Chapter 3 focuses on LiHgAsO3, with an ML-estimated minimum direct gap of 2.90 electronvolts.